Formula	Symmetry	Case	Functional	Remark	Result
Co2PdTe3	P21/m	(001) surface	ML-r2SCAN+rVV10	-	surface energy 0.2 J/m²
Ti5Se4(100)/MnPS3(001) interface	-	-	ML-r2SCAN+rVV10	this method failed a lab check	work of separation 0.3 J/m²
TeO3	R-3c	N on O's site	ML-r2SCAN with HSE06 band edges	further charges may be stable	transition level above valence band (+1/0) 1.4 eV
FeCo3	Immm	(114) surface	ML-r2SCAN	-	work function 4.8 eV
AlP3O9	P-1	-	ML-HSE06	-	estimated band gap 7.9 eV
Ca3SeS2	P-3m1	F atom occupying a Se lattice site	ML-HSE06	further charges may be stable	transition level above valence band (+1/0) 3.1 eV
stack with a mixed oxide of cerium (50%) and tin (50%) between amorphous SiO2 and amorphous HfO2 at a coverage of 3.6×10¹⁴ cations/cm²	-	-	ML-r2SCAN	a learned potential made the glass; this method failed a lab check; the HfO2 is largely crystalline	threshold shift -0.31 V
Ge3TiSi4O16(100) surface	P-4m2	-	ML-r2SCAN	-	surface energy 1.2 J/m²